Q: What does ML-r²SCAN give for the (100) surface of TaPtAl (Pnma)?
A: The electron work function is 3.95 eV.

Task: estimate the ML model of a learned potential result for amorphous Si0.58Al0.37Sr0.05OxNy (N/(N+O) = 0.4).
Answer: density ρ 2.89 g/cm3

Q: What does ML-r2SCAN+U+rVV10 give for the (101) face of orthorhombic V3P6O20 (No. 20)?
A: The ionization potential is 6.90 eV.

Task: estimate the ML-r2SCAN+D3 result for amorphous S23Sb17Te60 (remark: a learned potential made the glass).
Answer: energy of formation (E_form) 0.02 eV/atom

Task: estimate the ML-r2SCAN+rVV10 result for KTlTm2TeSe3 (P4/mbm).
Answer: Tr(κL)/3 of the isotopically pure material at 300 K (BTE, r2SCAN functional) 1.20 W/(m·K)

Q: What does ML-r2SCAN+rVV10 give for the (100) face of tetragonal LaAl3Te6 (No. 90)?
A: The ionization potential is 5.63 eV.

Task: estimate the ML-HSE result for monoclinic K2RbNa3Zr6O15 (No. 14).
Answer: electronic dielectric constant 3.22

Task: estimate the ML-r²SCAN result for orthorhombic NaCaMgSbO (No. 47).
Answer: bulk modulus 53 GPa

Task: estimate the ML-r²SCAN result for rhombohedral B3O3(VO4) (No. 160).
Answer: static dielectric constant κ 6.33

Task: estimate the ML-r²SCAN result for CsNp(SO4)2 (P21/c).
Answer: ΔHf -2.23 eV/atom

Q: What does ML-r2SCAN+D3 give for amorphous Ge19Se59Si22 (remark: a learned potential made the glass)?
A: The energy of formation (E_form) is -0.27 eV/atom.

Task: estimate the ML-HSE06 on a learned potential's paths result for F vacancy hopping in triclinic C10H7F2MnO2 (No. 2) (ion charge: -1, path: the easiest).
Answer: migration barrier 0.97 eV

Q: What does ML-HSE06 with spin–orbit coupling give for the junction between InGaP (In fraction 0.875) and AlAs, coherently strained to (001)-oriented GaP (remark: this method failed a lab check)?
A: The VBO (In0.875Ga0.125P relative to AlAs) is 0.21 eV.

Task: estimate the ML-r2SCAN+rVV10 result for Pt (111)/Ba3P4 (110) (remark: this method failed a lab check).
Answer: work of separation 2.31 J m⁻²

Q: What does ML-r²SCAN give for the (221) face of orthorhombic Ag2GeTeS2 (No. 36) (from the bulk band edges)?
A: The ionization potential is 5.55 eV.

Q: What does ML-r2SCAN with HSE06 band edges give for Be2Fe on InP(110) (remark: this method failed a lab check)?
A: The n-type Schottky barrier is 0.12 eV.